Task: estimate the ML-HSE06 hybrid DFT result for ZnRh2SiS6 (#92).
Answer: predicted energy gap 2.04 eV

Q: What does ML-HSE06 hybrid DFT give for CaNb15IrN7 (#166)?
A: The predicted energy gap is 0.00 eV.

Q: What does ML-HSE06 hybrid DFT give for Ag3RuCl6 (Pna21)?
A: The predicted energy gap is 1.55 eV.

Q: What does ML-GW (G₀W₀@HSE06) give for CsBaSi2NH6F22 (#1)?
A: The predicted energy gap is 10.84 eV.

Task: estimate the ML-HSE06 hybrid DFT result for KGd3H2F8 (#216).
Answer: predicted energy gap 6.56 eV

Q: What does ML-HSE06 hybrid DFT give for AuGa3N4 (P-43m)?
A: The predicted energy gap is 0.03 eV.

Task: estimate the ML-HSE06 hybrid DFT result for Ba3ZnO4 (Fmmm).
Answer: predicted energy gap 3.52 eV

Task: estimate the ML-HSE06 hybrid DFT result for K2In3Cu3Ag7F30 (Cmmm).
Answer: predicted energy gap 0.00 eV

Q: What does ML-HSE06 hybrid DFT give for HgSiO3 (#14)?
A: The predicted energy gap is 3.48 eV.

Q: What does ML-HSE06 hybrid DFT give for PuGe2O6 (#215)?
A: The predicted energy gap is 3.24 eV.

Task: estimate the ML-HSE06 hybrid DFT result for CdAl2F8 (#2).
Answer: predicted energy gap 7.45 eV

Task: estimate the ML-HSE06 hybrid DFT result for Ra2UPu2S6 (#12).
Answer: predicted energy gap 0.96 eV